(001)-oriented YCuThTe4 surface (#10), from the bulk band edges | ML-HSE06 | valence band maximum below the vacuum level 5.5 eV